* Ba2HfSe4 [Pbam]: ML-r²SCAN+rVV10 predicted electronic band gap 1.25 eV
* SmAg2O4 [#15]: ML-r2SCAN meta-GGA (remark: without LO-TO splitting) top zone-centre optical mode 585 cm-1
* ordered Mg0.5Zn0.5Al3(140) surface [#38]: ML-r2SCAN meta-GGA surface energy per unit area 0.87 J/m²
* NaLiFe2Mo4O16 [P-1]: ML-r²SCAN+U (remark: without LO-TO splitting) top zone-centre optical mode 983 cm-1
* Sr4LaNbCoO9 [P21]: ML-r²SCAN+U and HSE06 static dielectric constant 24.8
* amorphous Pb42Se32Ag26: ML-r2SCAN meta-GGA (remark: a learned potential made the glass) dielectric constant κ (static) 27.6
* amorphous Ga0.13As0.55Se0.32: ML-r²SCAN with HSE06's shift (remark: a learned potential made the glass; this method failed a lab check) predicted optical band gap Eg from the Tauc plot 1.10 eV
* ordered Ge0.625Si0.375 [#215]: ML-r2SCAN meta-GGA (remark: without LO-TO splitting) top zone-centre optical mode 429 cm-1
* Li(NH3)BH4 [#62], carbon dopant on a nitrogen site: ML-r²SCAN+rVV10 with HSE06 band edges (remark: further charges may be stable) (-/0) level relative to the valence band maximum 5.45 eV
* BaAgW2O8 [P-1]: ML-r2SCAN meta-GGA (remark: without LO-TO splitting) top zone-centre optical mode 905 cm-1
* BaSi7P10 [P1], Sr on Ba's site: ML-r²SCAN with HSE06 band edges (remark: further charges may be stable) (-/0) level relative to the valence band maximum 1.63 eV
* amorphous Al51Mg25Sc13Ta11 oxide: an ML model of a learned potential density (d) 3.93 g/cm³
* GaSb/In0.125Al0.75Ga0.125As0.6875Sb0.3125 heterostructure, coherently strained to (001)-oriented Zn0.8125Mg0.1875Te: ML-HSE06 + SOC (remark: this method failed a lab check) conduction band offset Ec(second layer) − Ec(first layer) 0.10 eV
* amorphous Sc0.1Sb0.31S0.59: ML-r2SCAN meta-GGA (remark: a learned potential made the glass) dielectric constant κ (static) 21.6
* GaN with an amorphous Si0.7Sr0.3O1.85 overlayer: ML-r²SCAN with hybrid band edges (remark: a learned potential made the glass; this method failed a lab check) conduction band discontinuity (insulator relative to the semiconductor) 3.15 eV
* CdSe(0001) with an YIn overlayer: ML-r2SCAN meta-GGA interfacial energy γ -1.71 J/m²
* amorphous Si86B14 oxynitride with 87% N: ML-r²SCAN+rVV10 (remark: a learned potential made the glass) formation energy relative to the pure elements -1.24 eV atom⁻¹
* Ge(001) with a Zr3Cu4Si2 overlayer: ML-r2SCAN meta-GGA interfacial energy γ 0.37 J/m²
* Cs2ZnVS4 [Fddd], (010) surface, from the bulk band edges: ML-HSE06 hybrid DFT ionization potential (IP) 4.70 eV
* CaCoTi2S6 [P21/m]: ML-r²SCANh predicted electronic band gap 0.55 eV
* amorphous Zr0.73Mg0.27O1.73: ML-r2SCAN meta-GGA (remark: a learned potential made the glass) dielectric constant κ (static) 21.2
* BaRaCu2O4 [#65]: ML-r²SCAN+U, with HSE06's ε∞ static dielectric constant 14.8
* Sb2SiS6 [P-1]: ML-evGW0 predicted electronic band gap 2.97 eV
* 1L-PdSe2/AuAl2(111): ML-r²SCAN+rVV10 with HSE06 band edges (remark: this method failed a lab check) electron Schottky barrier 0.93 eV
* amorphous SiO2/HfO2 stack with an oxide layer whose cations are 75% tungsten and 25% holmium: ML-r2SCAN meta-GGA (remark: a learned potential made the glass; this method failed a lab check; the HfO2 is largely crystalline) threshold voltage shift -0.181 V
* amorphous La0.6Ga0.4O1.5 on GaN: ML-r²SCAN with hybrid band edges (remark: a learned potential made the glass; this method failed a lab check) conduction band discontinuity (insulator relative to the semiconductor) 1.44 eV
* Ca2La6Pt19Rh [#119]: ML-r2SCAN meta-GGA ħω_p 2.57 eV
* C19H16O [#189]: ML-HSE06 hybrid DFT predicted electronic band gap 3.57 eV
* amorphous Ga0.06As0.18Se0.69S0.07: ML-r²SCAN+D3 (remark: a learned potential made the glass) energy of formation (E_form) -0.05 eV atom⁻¹
* Ti4GaGe [P-6]: ML-r2SCAN meta-GGA ħω_p 2.56 eV
* BaCuO2 [C2/m]: ML-r2SCAN meta-GGA (remark: without LO-TO splitting) top zone-centre optical mode 570 cm-1
* Ca3PN(100) (Pm-3m) covered by CoSi(100) (P213): ML-r²SCAN+rVV10 with HSE06 band edges (remark: this method failed a lab check) electron Schottky barrier 1.25 eV